Values estimated by a neural network for real and hypothetical materials:

* single-layer WSi2N4 in contact with Ni(111): ML-r²SCAN+rVV10 unrelaxed separation energy per unit area 0.51 J/m2
* Mg11Te4Se4O3 in Fdd2: ML-r²SCAN+rVV10 bulk modulus B0 52 GPa